Properties predicted by machine learning for real and hypothetical materials

ML-r²SCAN run on MgPdIr2O6 (Cmmm, No. 65) finished: Weiss temperature θW = 181 K